1. Ti4Ta3Ag2B12 (#164): ML-LDA predicted electronic band gap 0.0 eV
2. Zr35Si7Sb14Mo4As3 (#156): ML-PBEsol predicted electronic band gap 0.0 eV
3. amorphous Al45Se33Y22 oxide: an ML model of a learned potential mass density (ρ) 3.8 g/cm³
4. Sr2Ir2Zn3Ga (Cm): ML-r²SCAN shear modulus μ 25 GPa
5. CaHf4N6 (#63): ML-r²SCAN m_e* 0.7 m_0
6. PdCoO2 on BAs(001): ML-r2SCAN with HSE06 band edges (remark: this method failed a lab check) Schottky barrier to the conduction band 1.3 eV
7. MgPb8SeS11 (#2): ML-r²SCAN mean linear CTE at 300 K 17 ppm/K
8. P-62m NaO(10-10) on Fm-3m CaF2(111): ML-r2SCAN+rVV10 with HSE06 band edges valence band offset E_v(NaO) − E_v(CaF2) 3.9 eV
9. interface of Si1−xGex (x = 0.4375) with GaAs on a (001) GaAs0.25P0.75 substrate: ML-HSE06 + spin-orbit coupling (remark: this method failed a lab check) conduction band offset E_c(GaAs) − E_c(Si0.5625Ge0.4375) 0.3 eV
10. Al2SiPd3Ru6 (P63mc): ML-PBEsol B_0 245 GPa
11. 4H-SiC(0001) covered by ScIn3: ML-r2SCAN with HSE06 band edges (remark: this method failed a lab check) Schottky barrier to the conduction band 1.2 eV
12. Ca2In6Si4Ni3O24 (#212): ML-r2SCAN+U predicted electronic band gap 0.7 eV
13. amorphous Ge60Nb26Ti10Bi4 oxide: ML-r2SCAN+rVV10 (remark: a learned potential made the glass) elastic modulus 53 GPa
14. Sr6As3O2 (I4/mmm): ML-r2SCAN+rVV10 intraband plasma frequency 1.6 eV
15. CaTi2TeO8(001) surface (#12): ML-r²SCAN surface energy σ 0.8 J m⁻²
16. Ir6Sn5B2 (#189): ML-r²SCAN electron-phonon resistivity at 300 K 21 μΩ-cm